Values estimated by a neural network for materials that may not exist.

| Formula | Symmetry | Theory | Remark | Result |
|---|---|---|---|---|
| Ti₄₂In₁₈Zr₁₀B₃₀ glass | - | ML-DFT-r2SCAN | a learned potential made the glass | mass density 5.55 g/cm³ |
| Ge₃As₂Se₃ | P1̄ | ML-r2SCAN+rVV10 | - | electron band mass 0.43 m_e |
| PtGa on amorphous ZrO2 | - | ML-DFT-r2SCAN | a learned potential made the glass; this method failed a lab check | gate electrode EWF 4.20 eV |
| amorphous In23Te77 | - | ML-r2SCAN with HSE06's shift | a learned potential made the glass; this method failed a lab check | estimated Tauc band gap 0.76 eV |